Ag1 Al1 Te4 Zn2 (space group I-42m), Zn on the Al site
functional: ML-r2SCAN+rVV10 with HSE06 band edges
remark: further charges may be stable
transition level above valence band (0/-1): 0.06 eV

Ca1 Co1 Cr1 P2 (space group P-3m1)
functional: ML-r2SCAN meta-GGA
estimated band gap: 0.00 eV

P63/mmc Cr2AlC(0001) on I41/amd Mg2NF(001)
functional: ML-r2SCAN+rVV10
remark: this method failed a lab check
work of separation: 1.71 J/m²

Hg1 O2 Rb2 (space group I4/mmm)
functional: ML-r2SCAN meta-GGA
mean electron effective mass: 1.16 electron masses

MgF₂ (100) (rutile type) covered by Ta (110)
functional: ML-r2SCAN+rVV10
remark: this method failed a lab check
work of separation: 0.68 J/m²

Sc2 Si1 (space group I4/mmm)
functional: ML-r2SCAN meta-GGA
mean linear thermal expansion at 300 K: 10.5 ppm/K

Fe1 Nb2 Os1 Sb2(01-12) (space group R3m), from the bulk band edges
functional: ML-HSE06 hybrid DFT
ionization potential: 4.45 eV

hexagonal NbN (10-10)/tetragonal CdAs₂ (110) stack
functional: ML-r2SCAN+rVV10 with HSE06 band edges
remark: this method failed a lab check
electron barrier: 0.54 eV

Ag₂H₂₅C₂₄N₃O₆ (space group P2/c)
functional: ML-HSE06 hybrid DFT
estimated band gap: 3.31 eV

ordered Hf₀.₅Ti₁.₅In (space group Aea2)
functional: ML-r2SCAN meta-GGA
plasma frequency: 1.93 eV

F5 K2 Sb1 (space group Cmcm), at 300 K
functional: ML-r2SCAN meta-GGA
isotopically pure lattice thermal conductivity: 0.86 W/(m K)

Ag16 S7(102) (space group P4/nmm)
functional: ML-RPBE
adsorption energy of C by RPBE: 4.45 eV

Na7 O6 V1 (space group P2₁3)
functional: ML-HSE06 hybrid DFT
estimated band gap: 3.51 eV

Al2 Bi1 O6 Y1 (space group Cmc2₁)
functional: ML-r2SCAN, averaged at 300 K, over all directions
mean hole mass: 2.05 mₑ

C₆H₁₂ClBNO₅ (space group Cc)
functional: ML-r2SCAN+rVV10
shear modulus: 7.8 GPa

amorphous Ni74N26 oxide
functional: ML-r2SCAN+rVV10
remark: a learned potential made the glass
Young's modulus: 87 GPa

Ba2LaAg5S6 (space group C2/m)
functional: ML-r2SCAN meta-GGA
electronic permittivity: 6.35

Ba3 Sb4 Zn2 (space group Pmma)
functional: ML-r2SCAN meta-GGA
formation energy: -0.94 eV per atom

Ir3 K1 O6 (space group Cmcm)
functional: ML-r2SCAN meta-GGA
bulk modulus: 63 GPa

K3 Sc1(0001) (space group P6₃/mmc)
functional: ML-r2SCAN+rVV10
work function: 2.49 eV

amorphous Si₂₈.₈Zn₆.₈O₆₄.₄
functional: ML-r2SCAN with HSE06's shift
remark: a learned potential made the glass; this method failed a lab check
estimated Tauc gap: 5.26 eV

amorphous Ni44Ga35Si21 oxide
functional: ML-r2SCAN+rVV10
remark: a learned potential made the glass
density: 4.46 g/cm³

B1 Ge2 (space group I4₁/amd)
functional: ML-r2SCAN, from the Fermi surface
mean plasma frequency: 4.23 eV

amorphous antimony-tellurium-selenium (32 at.% Sb, 53 at.% Te and 15 at.% Se)
functional: ML-r2SCAN+rVV10
remark: a learned potential made the glass
density: 5.74 g/cm³